Machine-learned estimates follow: all values approximate what the named method would give, and none is a calculation or measurement. Some random noise has been added.

Applied to the P-on-S substitution as a nearest neighbour of Br on the S sublattice in 1L-WS₂ (remark: all defects neutral), ML-HSE gives the defect-pair binding energy as about 1.9 eV.
Our ML-HSE estimate of the binding energy for neutral pair from neutral constituents (isolated defects minus complex) for the Nb interstitial complexed with Fe incorporated on the In sublattice in CuAu-I ordered In₀.₅Ga₀.₅As (ordered arrangement of the alloy atoms) is about 2.46 eV.
With exchange and correlation described by ML-HSE, the E_bind (neutral defects, energy released on pairing) for a vacancy of P next to As on P's site in zinc-blende InP (F-43m) is about 0.5 eV.
System: the vacancy–hydrogen complex (V<sub>Zn</sub>–H<sub>Se</sub>) in zinc-blende ZnSe (F-43m); functional: ML-HSE; pairing energy (isolated defects minus complex) for neutral defects: 1.7 eV.
Evaluating the E_bind (> 0 is attractive) for neutral pair from neutral constituents for Ca_Sr–P_O in tetragonal strontium titanate (I4/mcm) with ML-HSE gives 0.6 eV.
Estimated binding energy (positive if they attract) (between neutral defects) for a Sn<sub>Ti</sub>-Cu<sub>i</sub> pair in rutile titanium(IV) oxide (#136) (ML-HSE): about 0.32 eV.
As for O on P's site next to Zr on In's site in zinc-blende InP (F-43m), the binding energy (positive if they attract) (between neutral defects) with ML-HSE comes out at 1.0 eV.
The ML-HSE prediction for the binding energy (positive if they attract) (between neutral defects) of substitutional fluorine on the tellurium site complexed with substitutional titanium on the zinc site (F(Te)–Ti(Zn)) in ZnTe (zinc telluride) is about 1.3 eV.
The entry for interstitial Pd next to interstitial Pd in 2H-WS2 (P63/mmc) records the ML-HSE binding energy Eb for neutral pair from neutral constituents (positive if bound) as about 0.7 eV.
Within the ML-HSE approximation, the binding energy (positive if they attract) (between neutral defects) for the (F_Te + Ti_Zn) complex in zinc telluride ZnTe takes the value 1.2 eV.
Turning to a pair made of a boron interstitial and a platinum interstitial (Bᵢ–Ptᵢ) in cubic calcium fluoride, the ML-HSE Eb for neutral pair from neutral constituents (energy cost of separating the pair) amounts to 4.1 eV.
Note on the Zn$_\text{Ga}$–Sn$_\text{Ga}$ center in zinc-blende GaP: binding energy (neutral defects, positive = bound) with ML-HSE is 2.04 eV.
In ML-HSE, the binding energy (neutral defects, energy released on pairing) associated with a Se–Ni defect pair (Se_C–Ni_i) in 4H-carborundum is -0.15 eV.
The pairing energy (neutral defects, positive = bound) that ML-HSE assigns to the $\mathrm{Cd_{Sn}}$–$\mathrm{H_{i}}$ center in α-SnO (P4/nmm) is 1.4 eV.
For the (Cl_O + N_i) complex in anatase TiO2, ML-HSE gives the binding energy for neutral defects (energy cost of separating the pair) as about 2.0 eV.
The ML-HSE functional places the binding energy (separated minus paired, all defects neutral) for a defect pair in 1L-MoS₂ with F on the S sublattice next to one S atom adsorbed on the sheet at 1.3 eV.
The ML-HSE number for the binding energy (positive if they attract) (between neutral defects) of a defect pair of a substitutional silver impurity at the cerium site and the carbon interstitial in fluorite CeO2 is 2.7 eV.
For the pair binding energy (isolated defects minus complex) for neutral pair from neutral constituents for interstitial vanadium adjacent to interstitial O in InP, the ML-HSE value is 2.4 eV.
